{"compound": "Ag-Cu-Co compound Ag5Cu4Co", "space_group": "P4/mmm", "method": "ML-r2SCAN", "spin polarization P of the electric current [%]": 42}
{"compound": "Sr-Cu-Ga compound SrCuGa", "space_group": "P-1", "method": "ML-r²SCAN+rVV10", "spin polarization P of the electric current [%]": 3}
{"compound": "La-Cu-Ru-Ir compound LaCu3Ru4Ir12", "space_group": "Im-3", "method": "ML-r2SCAN", "spin polarization P of the electric current [%]": 4}
{"compound": "Nb-Co-Al compound Nb2Co3Al", "space_group": "P6_3/mmc", "method": "ML-r2SCAN", "spin polarization P of the electric current [%]": 20}
{"compound": "MnWAs", "space_group": "Pnma", "method": "ML-r2SCAN", "spin polarization P of the electric current [%]": -8}
{"compound": "Ga2Cu5Te3F5", "space_group": "R-3m", "method": "ML-r²SCAN+rVV10", "spin polarization P of the electric current [%]": -8}
{"compound": "Zr-Cr-Pt compound Zr3CrPt8", "space_group": "R3m", "method": "ML-r2SCAN", "spin polarization P of the electric current [%]": -10}
{"compound": "Ag2Co3S8 (silver cobalt sulfide)", "space_group": "C2/m", "method": "ML-r2SCAN", "spin polarization P of the electric current [%]": 3}
{"compound": "Mn-Zn-Ga compound MnZn6Ga2", "space_group": "C2/m", "method": "ML-r2SCAN", "spin polarization P of the electric current [%]": 30}
{"compound": "Ni-In-Ga compound Ni14InGa", "space_group": "Amm2", "method": "ML-r2SCAN", "spin polarization P of the electric current [%]": 59}
{"compound": "GaPdCu6", "space_group": "P-6m2", "method": "ML-r2SCAN", "spin polarization P of the electric current [%]": 16}
{"compound": "WGeCo", "space_group": "Imma", "method": "ML-r2SCAN", "spin polarization P of the electric current [%]": 9}
{"compound": "Y8MnGa2", "space_group": "C2/m", "method": "ML-r2SCAN", "spin polarization P of the electric current [%]": 7}
{"compound": "Np2O2F5", "space_group": "C2/m", "method": "ML-r²SCAN+U", "spin polarization P of the electric current [%]": 100}
{"compound": "YFe2C2", "space_group": "Fddd", "method": "ML-r2SCAN", "spin polarization P of the electric current [%]": 6}
{"compound": "Sc-Fe-Zn compound Sc2Fe3Zn", "space_group": "P4/mmm", "method": "ML-r2SCAN", "spin polarization P of the electric current [%]": 53}
{"compound": "V3Cu4Si (vanadium copper silicide)", "space_group": "Pmmm", "method": "ML-r2SCAN", "spin polarization P of the electric current [%]": 0}
{"compound": "Hf6UPdC3 (hafnium uranium palladium carbide)", "space_group": "Pmm2", "method": "ML-r2SCAN", "spin polarization P of the electric current [%]": -11}
{"compound": "CrRh5Ru6", "space_group": "C2/m", "method": "ML-r2SCAN", "spin polarization P of the electric current [%]": 0}
{"compound": "Dy2VGe4Mo7", "space_group": "P321", "method": "ML-r2SCAN", "remark": "4f moments left out", "spin polarization P of the electric current [%]": 1}
{"compound": "Ce-Mg-Ag compound CeMgAg", "space_group": "P-62m", "method": "ML-r2SCAN", "spin polarization P of the electric current [%]": -19}
{"compound": "Mn2Co2Te3 (manganese cobalt telluride)", "space_group": "Cmmm", "method": "ML-r2SCAN", "spin polarization P of the electric current [%]": 50}
{"compound": "La-Ni-Rh-Ga compound La2Ni8RhGa", "space_group": "Cmmm", "method": "ML-r2SCAN", "spin polarization P of the electric current [%]": 10}
{"compound": "ZrCu2Ge2 (zirconium copper germanide)", "space_group": "I4/mmm", "method": "ML-r2SCAN", "spin polarization P of the electric current [%]": 3}
{"compound": "HfSb2Cu", "space_group": "P4/mmm", "method": "ML-r2SCAN", "spin polarization P of the electric current [%]": -3}
{"compound": "Co-Pd compound CoPd7", "space_group": "Fm-3m", "method": "ML-r2SCAN", "spin polarization P of the electric current [%]": 14}
{"compound": "LaCu6Sn4B2Ir12", "space_group": "Fm-3m", "method": "ML-r2SCAN", "spin polarization P of the electric current [%]": 14}
{"compound": "EuSi7Mo6", "space_group": "R-3", "method": "ML-r2SCAN", "spin polarization P of the electric current [%]": -18}
{"compound": "Fe-Co-Au compound Fe3Co3Au2", "space_group": "R3m", "method": "ML-r2SCAN", "spin polarization P of the electric current [%]": 79}
{"compound": "Y3Sc10ReO15 (yttrium scandium rhenium oxide)", "space_group": "Amm2", "method": "ML-r2SCAN", "spin polarization P of the electric current [%]": -21}
{"compound": "ScRuNi4", "space_group": "F-43m", "method": "ML-r2SCAN", "spin polarization P of the electric current [%]": 3}
{"compound": "Cu2MoO (copper molybdenum oxide)", "space_group": "Ima2", "method": "ML-r2SCAN", "spin polarization P of the electric current [%]": -2}